Machine-learning estimates, not calculations

| compound | symmetry | system | method | result |
|---|---|---|---|---|
| AlN | - | 0 state of the Ti interstitial, wurtzite | estimated r2SCAN | diffusion barrier 1.58 eV |
| zinc-blende GaSb | - | interstitial Cu atom carrying total charge 0 | ML-HSE06 | migration barrier 0.26 eV |
| TiO2 | I41/amd | interstitial manganese diffusion, anatase, charge +1 | surrogate r2SCAN | diffusion barrier 1.06 eV |
| bixbyite Sc2O3 | - | +1 state of Cl_O bound to a nearest-neighbour O vacancy | ML-estimated r2SCAN | migration barrier 2.96 eV |
| HfO2 | Pca21 | +2 state of interstitially diffusing Ru, polar orthorhombic | ML-estimated r2SCAN | migration barrier 3.05 eV |
| Ga2O3 | - | 0 state of vacancy-assisted Si on O sites (with V_O), β-phase | ML-r2SCAN | rate-limiting migration barrier 3.04 eV |
| YOF | R-3m | Ti on Y moving with a neighbouring V_Y [-2], rhombohedral | ML-estimated HSE06 | long-range migration barrier 3.1 eV |
| In2O3 | - | Pd atom at an interstitial site, q = +3, bixbyite | surrogate r2SCAN | activation energy for migration 1.24 eV |
| SiC | P63mc | He interstitial in the +2 charge state, 4H | estimated HSE06 | migration energy 2.16 eV |
| zinc-blende ZnS | - | diffusing Mo interstitials in charge state +3 | surrogate HSE06 | migration barrier 1.38 eV |
| CdTe | F-43m | interstitially diffusing Ca in charge state +2, zinc-blende | ML-r2SCAN | rate-limiting migration barrier 1.01 eV |
| BN | F-43m | mobile interstitial Cd, q = +2, zinc-blende | ML-estimated r2SCAN | migration energy 1.7 eV |
| Si | - | mobile interstitial Nb in charge state +2, diamond-cubic | surrogate r2SCAN | migration barrier 2.12 eV |
| rutile SnO2 | - | Ta_i carrying total charge +2 | ML-estimated HSE06 | hopping barrier for long-range diffusion 1.83 eV |
| SiGe, ordered as zinc blende (the real alloy is random) | - | Ni interstitial [+1] | surrogate HSE06 | activation energy for migration 0.34 eV |
| GaP | F-43m | As_P + V_P complex [-1], zinc-blende | ML-predicted r2SCAN | migration energy 2.76 eV |
| cuprite Cu2O | - | interstitial Hf atoms carrying total charge +4 | surrogate HSE06 | kinetic barrier to long-range diffusion 1.09 eV |
| ZrO2 | P42/nmc | interstitial Mn diffusion, tetragonal, charge 0 | ML-r2SCAN | rate-limiting migration barrier 1.74 eV |
| WS2 | - | Cr_int, q = +1, bulk 2H | ML-predicted r2SCAN | activation energy for migration 0.94 eV |
| wurtzite ZnO | - | diffusing Mo interstitials with charge +3 | estimated r2SCAN | migration barrier 1.21 eV |
| orthorhombic Si2N2O | - | +2 state of interstitially diffusing C | ML-r2SCAN | migration enthalpy 1.42 eV |
| La2O3 | - | Lu on interstitial sites [+3], hexagonal | ML-HSE06 | diffusion barrier 1.58 eV |
| Ni | Fm-3m | O_Ni–V_Ni complex, fcc | estimated r2SCAN | diffusion barrier 1.04 eV |
| Y2O3 | - | mobile interstitial N with charge +3, bixbyite | estimated r2SCAN | migration barrier 0.93 eV |